ML-r2SCAN meta-GGA gives amorphous B31Si30Co21Zr18 oxide (remark: a learned potential made the glass) a static relative permittivity of 7.33.

ML-r²SCAN+rVV10 with HSE06 band edges predicts that the point defect v(Ta) in monoclinic AgTaS3 (Cc, monoclinic) (defect formation energy minimized over growth conditions) (remark: further charges may be stable) has a formation energy for E_F in the middle of the band gap of 2.12 eV.

ML-r²SCAN+U+rVV10 predicts that monoclinic CeNb2V4AsO11 (Pc, monoclinic) has a rigidity modulus of 76 GPa.

ML-r²SCAN, quasi-harmonic to first order predicts that rhombohedral Ba3Na3CaMg2 (R3m, rhombohedral) has a direction-averaged linear expansion coefficient α_L(300 K) computed with the r2SCAN functional of 27.5 10⁻⁶/K.